Values estimated by a neural network for real and hypothetical materials

germanium-tellurium-sulfur glass (39 at.% Ge, 50 at.% Te and 11 at.% S) by ML-r²SCAN with HSE06's shift (remark: a learned potential made the glass; this method failed a lab check) → predicted Tauc gap 0.50 eV